Estimated by a model fitted to DFT

Q: What does ML-predicted HSE06 give for a complex of Ga substituting for Si and a Zn_Si substitution in alpha-quartz SiO2 (remark: shallow levels aren't counted)?
A: The E(+1/0) − E_VBM is 0.39 eV.

Q: What does surrogate HSE06 give for substitutional Zr on the La sublattice paired with an extra, interstitial H atom in hexagonal La2O3?
A: The energy released by the reaction Zr_La(0) + H_i(-1) → Zr_La–H_i(-1) is 0.24 eV.

Task: estimate the estimated HSE06 result for a defect pair of vanadium at an interstitial site and substitutional C on the Ga site in wurtzite gallium nitride.
Answer: binding energy Eb (energy cost of separating the pair) for Fermi energy at mid-gap 1.21 eV

Q: What does estimated HSE06 give for Re on Sr's site next to Ta on Ti's site in tetragonal SrTiO3 (remark: shallow levels aren't counted)?
A: The +5/+4 level below the conduction band minimum is 2.22 eV.